# Learned estimates of DFT results for real and hypothetical materials (not simulated directly)

Formula; Functional; Remark; Conduction-edge offset (barrier for electrons) [eV]
film of a-Y0.8Ge0.2O1.6 on 4H-SiC; ML-r2SCAN with hybrid band edges; "a learned potential made the glass; this method failed a lab check"; 0.2
amorphous GaLuO3 on GaN; ML-r2SCAN with hybrid band edges; "a learned potential made the glass; this method failed a lab check"; 0.9
film of a-Ta0.7Mg0.3O2.05 on GaSb; ML-r2SCAN with hybrid band edges; "a learned potential made the glass; this method failed a lab check"; 1.7
film of a-Al0.9Sc0.1O1.5 on GaN; ML-r2SCAN with hybrid band edges; "a learned potential made the glass; this method failed a lab check"; 2.5
film of a-Al0.8Ge0.2O1.6 on 4H-SiC; ML-r2SCAN with hybrid band edges; "a learned potential made the glass; this method failed a lab check"; 0.6
film of a-Al0.6Si0.4O0.38P0.88 on ML MoTe2; ML-r2SCAN with hybrid band edges; "a learned potential made the glass; this method failed a lab check"; 0.8
film of a-Zr0.9Be0.1O1.16N0.5 on GaN; ML-r2SCAN with hybrid band edges; "a learned potential made the glass; this method failed a lab check"; 0.7
film of a-Mg0.7Sm0.3O1.15 on ML MoS2; ML-r2SCAN with hybrid band edges; "a learned potential made the glass; this method failed a lab check; 4f levels left out"; 3.2
film of a-Dy0.8Al0.2O1.09N0.27 on GaN; ML-r2SCAN with hybrid band edges; "a learned potential made the glass; this method failed a lab check; 4f levels left out"; 1.3
amorphous Zn2Tl2O5 on monolayer MoTe2; ML-r2SCAN with hybrid band edges; "a learned potential made the glass; this method failed a lab check"; 0.3
film of a-Hf0.7P0.3O2.15 on 4H-SiC; ML-r2SCAN with hybrid band edges; "a learned potential made the glass; this method failed a lab check"; 1.8
film of a-AcNbO4 on GaN; ML-r2SCAN with hybrid band edges; "a learned potential made the glass; this method failed a lab check"; 1.4
amorphous La0.7Sn0.3O1.65 on GaN; ML-r2SCAN with hybrid band edges; "a learned potential made the glass; this method failed a lab check"; 0.7
film of a-Si0.9Pr0.1O1.95 on ML MoS2; ML-r2SCAN with hybrid band edges; "a learned potential made the glass; this method failed a lab check; 4f levels left out"; 3.0
film of a-CaHfO3 on Ge; ML-r2SCAN with hybrid band edges; "a learned potential made the glass; this method failed a lab check"; 2.8
film of a-Ta2O5 on InAlAs2; ML-r2SCAN with hybrid band edges; "a learned potential made the glass; this method failed a lab check"; 0.9
film of a-Sc0.8Ti0.2O1.6 on SiGe3; ML-r2SCAN with hybrid band edges; "a learned potential made the glass; this method failed a lab check"; 1.8
amorphous Al0.5Ta0.5O1.22N0.52 on InGaAs2; ML-r2SCAN with hybrid band edges; "a learned potential made the glass; this method failed a lab check"; 1.9
film of a-Be0.6Ta0.4O1.6 on ML WS2; ML-r2SCAN with hybrid band edges; "a learned potential made the glass; this method failed a lab check"; 1.4
film of a-DyO1.29N0.14 on 4H-SiC; ML-r2SCAN with hybrid band edges; "a learned potential made the glass; this method failed a lab check; 4f levels left out"; -0.2
film of a-Ti0.8P0.2O2.1 on ML WSe2; ML-r2SCAN with hybrid band edges; "a learned potential made the glass; this method failed a lab check"; -0.2
film of a-Zr0.9Al0.1O1.95 on 3C-SiC; ML-r2SCAN with hybrid band edges; "a learned potential made the glass; this method failed a lab check"; 2.0
film of a-Ga0.7La0.3O0.91N0.39 on ML MoS2; ML-r2SCAN with hybrid band edges; "a learned potential made the glass; this method failed a lab check"; 1.8
film of a-Hf0.9Y0.1O1.95 on 4H-SiC; ML-r2SCAN with hybrid band edges; "a learned potential made the glass; this method failed a lab check"; 0.8